ML-DD-RSH-CAM gives a strontium vacancy defect in ordered Ba<sub>0.5</sub>Sr<sub>0.5</sub>ZnOSe [#156] (remark: further charges may be stable) a transition level above valence band (+1/0) of 1.00 eV.

ML-r2SCAN+rVV10 with HSE06 band edges predicts that a tellurium self-interstitial in ordered Ba<sub>0.5</sub>Ca<sub>0.5</sub>Te [#129] (remark: further charges may be stable) has a transition level above valence band (+1/0) of 0.30 eV.